{"formula": "VCuSi", "sg": "Pnma", "xc": "ML-r2SCAN", "ωp [eV]": 1.30}